Estimates, from a fitted model

Importantly, the ML-estimated ionization energy IE of ScAlN2 is 4.47 eV.